Estimates, from a fitted model

Columns: ML-estimated rigidity modulus [GPa]; ML-estimated thermal conductivity k [W/(m K)]; ML-estimated enthalpy of formation [eV/atom]; ML-estimated volume per atom [Å³]
NiIrV (Fm-3m), 126 29 -0.32 12.8
ZrNbFe, 51 11 -0.18 17.1
Cs2Si3CdSe8 (P212121), 9.6 0.55 -0.91 30
ScSbB2O6, 53 4.6 -2.64 11.1
B0.9P0.1, 188 54 -0.28 8.5
La0.85Ce0.15FeTeO6, 54 4.0 -2.20 13.2
Ba3K0.658Rb0.282O0.04Cr, 4.51 0.64 -0.01 53
Pt2TmC2 (P4/mbm), 55 14 -0.41 13.8